A fitted model's guesses for possibly hypothetical materials (not calculations)

K2ZnI4 in P21
functional: ML-r2SCAN+rVV10
m_h*: 1.71 m0

BaSm2HgO5 in Immm
functional: ML-r2SCAN+U
m_h*: 1.45 m0

Ag2Pd7F18 in P2_1/c
functional: ML-r2SCAN+rVV10
m_h*: 6.8 m0

CaVMoO6 in P-31c
functional: ML-r2SCAN
m_h*: 7.0 m0

Ti12H16N6O20Zn in P-1
functional: ML-r2SCAN+rVV10
m_h*: 9.3 m0

Cs2TeOF4 in Cmcm
functional: ML-r2SCAN
m_h*: 20.7 m0

HfZr2Au4Sn4 in I-42m
functional: ML-r2SCAN
m_h*: 0.61 m0

Sr(LaF4)2 in Pmma
functional: ML-r2SCAN
m_h*: 5.3 m0

NaAs4Te6At in C2/c
functional: ML-r2SCAN+rVV10
m_h*: 0.51 m0

Ba3Bi4O9 in R32
functional: ML-r2SCAN
m_h*: 1.00 m0

C12H14N4O2 in C2/m
functional: ML-r2SCAN+rVV10
m_h*: 6.0 m0

LiTiF6 in C2/m
functional: ML-r2SCAN+rVV10
m_h*: 6.7 m0

Na2PdP4O12 in P-43n
functional: ML-r2SCAN
m_h*: 10.3 m0

Ba3PuRe2N8 in P-3m1
functional: ML-r2SCAN
m_h*: 3.8 m0

GeHf(PO4)2 in C2/m
functional: ML-r2SCAN
m_h*: 2.89 m0

zinc pyroarsenate in C2/c
functional: ML-r2SCAN
m_h*: 2.37 m0

Ba4La2Sb3HO15 in P-1
functional: ML-r2SCAN
m_h*: 6.7 m0

CuGePS in Pca2_1
functional: ML-r2SCAN
m_h*: 0.59 m0

YMgSnHSe3 in C2
functional: ML-HSE06 with spin-orbit coupling where it matters, averaged at 300 K, over all directions
avg. m_h* at the HSE06 level: 0.41 m0

K2H4TeO6 in Cmm2
functional: ML-r2SCAN+rVV10
m_h*: 13.2 m0

In3NpBr6 in P21/c
functional: ML-r2SCAN+U+rVV10
m_h*: 6.6 m0

K3Cu3Th2S7 in Cmcm
functional: ML-r2SCAN+rVV10
m_h*: 1.97 m0

K10Ta2S7Br4O in Amm2
functional: ML-r2SCAN+rVV10
m_h*: 7.9 m0

Na2BiVF8 in Cmmm
functional: ML-r2SCAN+U
m_h*: 30.2 m0

ThSiBO5 in P31
functional: ML-r2SCAN
m_h*: 2.15 m0

SrCaSi2F12 in R-3m
functional: ML-r2SCAN
m_h*: 9.0 m0

Na2YNb2InS4 in C2
functional: ML-r2SCAN
m_h*: 0.63 m0

ordered Si1.5Sn1.5Se7 in P4/mmm
functional: ML-r2SCAN+rVV10
m_h*: 1.44 m0

La3BeCrS7 in P6_3
functional: ML-r2SCAN
m_h*: 1.21 m0

C10H18CuCl4O14P4 in P-1
functional: ML-r2SCAN+rVV10
m_h*: 16.1 m0

BaSnGe3O9 in P-6c2
functional: ML-r2SCAN
m_h*: 4.0 m0

C13H10ClNO in P-1
functional: ML-r2SCAN+rVV10
m_h*: 8.2 m0